ML-DFT-r2SCAN predicts that Ba2Pd3Ga5 in Ibam, orthorhombic has a hyperbolic bandwidth of 0.000 eV.
ML-DFT-r2SCAN gives Zr8Cu2Ni3Rh3 in Immm, orthorhombic a hyperbolic bandwidth of 0.000 eV.
ML-DFT-r2SCAN gives Mg3Ti4Al3Cr8Cu6 in P-6m2, hexagonal a hyperbolic bandwidth of 0.000 eV.
ML-DFT-r2SCAN gives Ca6LaPt5 in Immm a hyperbolic bandwidth of 0.000 eV.
ML-DFT-r2SCAN predicts that YbBiTh in P63/mmc, hexagonal has a hyperbolic bandwidth of 0.000 eV.
ML-DFT-r2SCAN gives Sc4Al5Zn in P4/mmm, tetragonal a hyperbolic bandwidth of 0.000 eV.
ML-DFT-r2SCAN gives MoP2 in C2/m, monoclinic a hyperbolic bandwidth of 0.001 eV.
ML-DFT-r2SCAN gives SrMgPt in I4/mmm, tetragonal a hyperbolic bandwidth of 0.000 eV.
ML-DFT-r2SCAN gives Nb9Ga13Fe in C2/m a hyperbolic bandwidth of 0.000 eV.
ML-DFT-r2SCAN gives Ca2MgIr in P4/mmm a hyperbolic bandwidth of 0.000 eV.
ML-DFT-r2SCAN gives MgAg4Sn in Amm2 a hyperbolic bandwidth of 0.000 eV.
ML-DFT-r2SCAN gives Ti5Zn12Cu2Pt9 in P4/mmm a hyperbolic bandwidth of 0.000 eV.
ML-DFT-r2SCAN predicts that Y4Rh3Zn in Pmm2, orthorhombic has a hyperbolic bandwidth of 0.000 eV.
ML-DFT-r2SCAN gives Y6Hf2Pd in Immm, orthorhombic a hyperbolic bandwidth of 0.000 eV.
ML-DFT-r2SCAN gives ZnGe4P4Pd2 in P312, trigonal a hyperbolic bandwidth of 0.000 eV.
ML-DFT-r2SCAN gives CrP in P63/mmc, hexagonal a hyperbolic bandwidth of 0.001 eV.
ML-DFT-r2SCAN predicts that La3Al2In in P4/mmm, tetragonal has a hyperbolic bandwidth of 0.000 eV.
ML-DFT-r2SCAN predicts that La4Y6Si5Pd15 in Pmn21, orthorhombic has a hyperbolic bandwidth of 0.000 eV.
ML-DFT-r2SCAN predicts that PtGa2V2Te7 in P3m1, trigonal has a hyperbolic bandwidth of 0.000 eV.
ML-DFT-r2SCAN gives Co3Ge in P63/mmc, hexagonal a hyperbolic bandwidth of 0.000 eV.
ML-DFT-r2SCAN gives ScBiPt2Si2 in P-3m1, trigonal a hyperbolic bandwidth of 0.000 eV.
ML-DFT-r2SCAN gives Ra4Sr4Cu3P10 in P-4m2, tetragonal a hyperbolic bandwidth of 0.422 eV.
ML-DFT-r2SCAN predicts that Zn2Au4Sn in C2/m, monoclinic has a hyperbolic bandwidth of 0.000 eV.
ML-DFT-r2SCAN gives Ta5Ag in Cmmm, orthorhombic a hyperbolic bandwidth of 0.000 eV.